# Neural-network predictions for real and hypothetical materials (not calculations)

compound, symmetry, system, method, result
ZnHf3Co4, Im-3m, -, ML-DFT-r2SCAN, bulk modulus B0 155 GPa
CoCrGa3Ni9, "P-43m, #215", -, ML-DFT-r2SCAN, estimated electronic band gap 0.00 eV
F6GeK2V, "Fm-3m, #225", -, ML-DFT-HSE06, estimated electronic band gap 3.19 eV
Be2KGdO6, Fm-3m, -, ML-DFT-r2SCAN, hole effective mass mp* 2.42 m_e
Al5Fe4Y2, "Ibam, #72", "neutral Y-site vacancy (V_Y), Y-rich", ML-DFT-r2SCAN, ΔEf 3.30 eV
antimony, "R-3m, #166", dilute Rh impurity, ML-r2SCAN+rVV10, dissolution energy from the elemental solute 0.23 eV
Ca6Bi2O11, P1, -, ML-DFT-r2SCAN, hole effective mass mp* 6.6 m_e
Sb(0001)/ML ZrS2 contact, -, -, ML-r2SCAN+rVV10, unrelaxed interfacial cleavage energy 0.28 J m⁻²